Surrogate-model predictions

| formula | symmetry | system | theory | remark | result |
|---|---|---|---|---|---|
| ZnS | F-43m | interstitial W atom [+2], zinc-blende | surrogate HSE06 | - | migration energy 1.25 eV |
| beta-Si3N4 | P63/m | extra O atom between lattice sites as a nearest neighbour of Al at a site normally held by Si | ML-estimated HSE06 | shallow levels aren't counted | transition level above valence band (+1/0) 0.15 eV |
| cubic Y2O3 | - | Cd_Y-H_i complex | surrogate HSE06 | shallow levels aren't counted | energy of the 0/-2 transition above the valence band top 3.91 eV |
| monoclinic HfO2 | - | N atom occupying an O site next to substitutional Na on the Hf sublattice | surrogate HSE06 | shallow levels aren't counted | transition level above valence band (-2/-4) 2.9 eV |
| theta-Al2O3 | - | nearest-neighbour configuration of one Si atom in place of a host Al atom and Si substituting for Al | estimated HSE06 | shallow levels aren't counted | location of ε(0/-2) above the valence band edge 6.53 eV |
| α-quartz SiO2 | P3221 | Br_O-V_Si complex | ML-predicted HSE06 | shallow levels aren't counted | position of the 0/-1 level above the VBM 4.42 eV |
| cubic Sc2O3 | Ia-3 | vacancy on the Sc sublattice as a nearest neighbour of La occupying one Sc site | ML-predicted HSE06 | shallow levels aren't counted | position of the 0/-1 level above the VBM 1.83 eV |
| wurtzite GaN | P63mc | Cu on Ga's site next to Y on Ga's site | surrogate HSE06 | - | Fermi-level-dependent binding energy at mid-gap 0.16 eV |
| diamond-cubic Ge | Fd-3m | N_Ge-Pt_Ge pair | ML-HSE06 | shallow levels aren't counted | transition level above valence band (+1/0) 0.16 eV |
| β-Ga2O3 | - | Mg on Ga's site next to Sc on Ga's site | surrogate HSE06 | - | neutral-state association energy 0.06 eV |
| monoclinic ZrO2 | - | In replacing a Zr atom paired with a F interstitial | estimated HSE06 | - | binding energy of the complex formed via In_Zr(0) + F_i(0) → In_Zr–F_i(0) 1.46 eV |
| 4H-SiC | P63mc | Mg on C's site next to interstitial Na | ML-HSE06 | - | binding energy (Fermi level at the conduction band's bottom) 1.5 eV |
| litharge-type SnO | - | nearest-neighbor pair of substitutional Y on the Sn sublattice and Al substituting for Sn | ML-HSE06 | - | Fermi-level-dependent binding energy at mid-gap 0.33 eV |
| Hf0.5Zr0.5O2 in hafnia's polar orthorhombic form, with Hf and Zr in alternate (001) planes | - | S on O's site next to interstitial H | ML-predicted HSE06 | - | pair binding energy at total charge -1 0.44 eV |
| GaSb | F-43m | interstitial Zr with charge +2, zinc-blende | ML-predicted r2SCAN | - | activation energy for migration 1.58 eV |
| WSe2 | - | -1 state of the interstitial Sb atom, bulk 2H | ML-predicted r2SCAN | - | migration barrier 1.23 eV |